Values estimated by a neural network for materials that may not exist:

Calculations on USrBa₂O₆ (Fm-3m) with ML-DFT (r2SCAN) yield an effective mass of a hole (m*h) of 2.08 m_0.
Calculations on Sr₂SnGe₃P₆O₂₄ (P-1) with ML-DFT (r2SCAN) yield an effective mass of a hole (m*h) of 5.8 m_0.
Calculations on BeZnBi2S5 (Cccm) with ML-DFT (r2SCAN) yield an effective mass of a hole (m*h) of 0.66 m_0.
Calculations on Y2InO4Br (Cmcm) with ML-DFT (r2SCAN) yield an effective mass of a hole (m*h) of 2.48 m_0.
With ML-DFT (r2SCAN), we obtain for Fr2RbRuF6 (Fm-3m) an effective mass of a hole (m*h) of 38 m_0.
Calculations on HoSnSbO6 (P-31c) with ML-r²SCAN+U yield an effective mass of a hole (m*h) of 5.0 m_0.
With ML-DFT (r2SCAN), we obtain for Ac2Ti2BrClO6 (P2/c) an effective mass of a hole (m*h) of 2.36 m_0.
With ML-DFT (r2SCAN), we obtain for IrCdRa₂O₆ (Fm-3m) an effective mass of a hole (m*h) of 2.76 m_0.
Calculations on C14H11IClNO (P-1) with ML-r²SCAN+rVV10 yield an effective mass of a hole (m*h) of 7.4 m_0.
With ML-r²SCAN+rVV10, we obtain for Sb₆H₆ClN (P1) an effective mass of a hole (m*h) of 0.62 m_0.
With ML-DFT (r2SCAN), we obtain for Ba3YIrO6 (R-3c) an effective mass of a hole (m*h) of 4.1 m_0.
With ML-r²SCAN+rVV10, we obtain for Se₁₆H₈Cl₂Cu₂N₄O₂ (P-1) an effective mass of a hole (m*h) of 4.3 m_0.
Calculations on C₈H₁₇NSIn (P-1) with ML-r²SCAN+rVV10 yield an effective mass of a hole (m*h) of 6.9 m_0.
Calculations on C₄F₆HgN₈S₂ (P2₁/c) with ML-r²SCAN+rVV10 yield an effective mass of a hole (m*h) of 8.2 m_0.
Calculations on strontium metavanadate (C2/m) with ML-DFT (r2SCAN) yield an effective mass of a hole (m*h) of 4.0 m_0.
Calculations on CH₈CuBr₂O₅P₂ (C2/c) with ML-r²SCAN+rVV10 yield an effective mass of a hole (m*h) of 9.8 m_0.
Calculations on Sn₅K₄H₄N₂O₇ (P2/c) with ML-r²SCAN+rVV10 yield an effective mass of a hole (m*h) of 2.86 m_0.
Calculations on Rh₂AgLiS₄O₁₆ (P1) with ML-DFT (r2SCAN) yield an effective mass of a hole (m*h) of 8.4 m_0.
Calculations on PaSeSI2 (P2/c) with ML-r²SCAN+rVV10 yield an effective mass of a hole (m*h) of 8.0 m_0.
Calculations on KTeO4 (P21/c) with ML-DFT (r2SCAN) yield an effective mass of a hole (m*h) of 10.2 m_0.
With ML-r²SCAN+rVV10, we obtain for DyLaO₂Cl₂ (Pmma) an effective mass of a hole (m*h) of 2.29 m_0.
With ML-DFT (r2SCAN), we obtain for PaAlGeO₆ (P-43m) an effective mass of a hole (m*h) of 1.75 m_0.
Calculations on AuAcO₃ (Pbcm) with ML-DFT (r2SCAN) yield an effective mass of a hole (m*h) of 2.38 m_0.
Calculations on In₂Ca₂O₆ (P2₁/c) with ML-r²SCAN+rVV10 yield an effective mass of a hole (m*h) of 3.9 m_0.